# ML estimates (not simulated directly)

When melt-quenched amorphous (SiO$_2$)$_{0.693}$(Ta$_2$O$_5$)$_{0.183}$(La$_2$O$_3$)$_{0.124}$ is calculated with an ML model of a learned potential, the density is 4.54 g/cm³.
When melt-quenched amorphous Ga$_{17}$Ge$_{27}$As$_{33}$Se$_{23}$ (at.%) is calculated with an ML model of a learned potential, the density is 4.81 g/cm³.
We ran an ML model of a learned potential on amorphous S12Si7Ga7Se74 and found that its density is 3.74 g/cm³.
We ran an ML model of a learned potential on melt-quenched amorphous (SiO$_2$)$_{0.54}$(MgO)$_{0.46}$ and found that its density is 2.56 g/cm³.
When amorphous Te70Al30 oxide is calculated with an ML model of a learned potential, the density is 4.23 g/cm³.
When amorphous As74Al22Ta4 oxide is calculated with an ML model of a learned potential, the density is 3.50 g/cm³.
When melt-quenched amorphous Ge$_{33}$Se$_{49}$S$_{18}$ (at.%) is calculated with an ML model of a learned potential, the density is 3.68 g/cm³.
When amorphous Se93Mg3Ti4 oxide is calculated with an ML model of a learned potential, the density is 3.72 g/cm³.